Machine-learning estimates.

Calculations on amorphous Hf48Si27Nb25 oxide with ML-r2SCAN with HSE06's shift (remark: a learned potential made the glass; this method failed a lab check) yield a predicted optical band gap Eg from the Tauc plot of 4.51 eV. Calculations on amorphous Al36Si34Y30 oxynitride with 48% N with ML-r2SCAN+rVV10 (remark: a learned potential made the glass) yield a mass density (ρ) of 3.78 g/cm3. With ML-r2SCAN with HSE06 band edges, we obtain for the N_S defect in SrS₃ (strontium sulfide) (space group P-42₁m, tetragonal) (optimal growth conditions for forming the defect) (remark: further charges may be stable) a midgap formation energy of 3.00 eV. With ML-r2SCAN+rVV10 on a learned potential's paths, we obtain for F migration by the vacancy mechanism in In2SiF6 (space group Fmmm) (charge: 1, path: the easiest) a migration energy of 0.27 eV. With ML-r2SCAN with HSE06's shift, we obtain for amorphous Te89Zr11 oxide (remark: a learned potential made the glass; this method failed a lab check) a predicted optical band gap Eg from the Tauc plot of 3.59 eV. Calculations on a (10-14) slab of Y₂RuCa₃ intermetallic (space group P-3m1, trigonal) with ML-r2SCAN yield a vacuum work function of 2.81 eV. With ML-r2SCAN, we obtain for K₄BaAg₂Ge₃Te₁₂(0 0 1) (space group I-42m, tetragonal) (from the bulk band edges) an IP of 4.99 eV. Calculations on Ta₂NiH₃ (tantalum nickel hydride) (space group Cc, monoclinic) with ML-PBEsol yield a modulus of rigidity of 82 GPa. With ML-r2SCAN, we obtain for a (0 0 1) slab of SrCu₆P₂ (strontium copper phosphide) (space group P4/mmm, tetragonal) a surface energy σ of 0.81 J m-2. With ML-r2SCAN, we obtain for AgGeSbSe₃ (space group R3c, rhombohedral) an E_f of -0.17 eV per atom. With ML-r2SCAN+rVV10, we obtain for amorphous boron gallium indium oxide (B₀.₄₆Ga₀.₄₄In₀.₁O₁.₅) (remark: a learned potential made the glass) an energy of formation from the elements of -2.21 eV per atom. With ML-r2SCAN+rVV10 with HSE06 band edges, we obtain for Sn(100) on LaAlO3(10−14) (rhombohedral perovskite structure) an n-type Schottky barrier height of 1.38 eV.